1. Te2Se5O12 [R-3c, rhombohedral], neutral selenium vacancy (V_Se), Se-rich regime: ML-r²SCAN E_f 1.60 eV
2. melilite-type Eu2MnSi2O7: ML-r2SCAN+U conduction-band effective mass 0.50 m_0
3. amorphous Sn60Zn21In19 oxide: ML-r2SCAN+rVV10 (remark: a learned potential made the glass) formation energy per atom (E_form) -1.73 eV per atom
4. Pm-3m LuPd(111) on R-3 Ba2BiSbO6(01-12): ML-r2SCAN+rVV10 (remark: this method failed a lab check) separation work 2.71 J/m^2